Surrogate-model predictions

Crystal; Theory; Remark; Work of separation [J/m²]
Fm-3m Al(111) on I-42d SiO2(110); ML-estimated r²SCAN+rVV10; this method failed a lab check: work of separation; 1.48
YCu5(11-21)/PtIn2(110); ML-estimated r²SCAN+rVV10; -; 2.42
I4/mcm Co2B(110) on Pmmn TaNi3(010); ML-estimated r²SCAN+rVV10; -; 5.09
Ni3Ge(110)/Li2S(111); ML-estimated r²SCAN+rVV10; this method failed a lab check: work of separation; 1.78